Estimates, from a fitted model

# ML-estimated thermal conductivity k [W/(m K)]; ML-estimated compression modulus [GPa]; ML-estimated ΔH_f [eV/at.]
Pt0.9Pd0.1Se2: 4.3 51 -0.35
LaRuS2O: 2.0 101 -1.83
MgCr2GeSe6: 1.5 48.5 -0.76
InPb12Se3Br21: 0.34 21.1 -0.89
PO2: 5.0 25.5 -2.17
GaB4O3: 14 76 -1.56
CrLaOSe2: 2.0 89 -2.06
CoI2.82Br0.05: 1.0 13.6 -0.26
Ni0.8Cu1.2O: 17 127 -0.68
Pr0.04Sm0.96Te [Fm-3m]: 7.1 44.5 -1.74
KInO2: 5.9 98 -1.87
Na3LuCl6 [P-31c]: 1.3 19.9 -2.31
BaAl2C2: 9 103 -0.32
YNi2Co3: 24 140 -0.23
LaBiO3: 1.4 74 -2.50
Pd0.85Ir0.15O2: 10 178 -0.52
KMgSe: 7.1 28.4 -1.20
Ce(CuO)3: 1.5 98 -1.73
Mn3Ga2Re3Ge2O19: 2.8 101 -1.90
CuBiO2 [R-3m]: 2.2 87 -1.00
CrOF: 8 126 -2.65
IF: 1.2 11.7 -0.87
NdAsO3: 2.3 108 -2.72
Ca2.9Cr0.1Ga2Si3O12H0.28: 4.8 153 -3.08
Yb1.8Ce0.2S3: 1.3 75 -2.20
Al1.6In0.4O3: 9 183 -3.12
Eu0.98Sr0.02O: 2.5 109 -3.16
Te0.8Tb0.2F4: 0.77 19.1 -2.49
Sc2Te5O13: 1.6 47.3 -1.84
Y2BiB5O12: 2.6 113 -2.83
LiTlS2: 2.3 36.7 -0.72
Yb2Zr2O7: 2.5 182 -3.76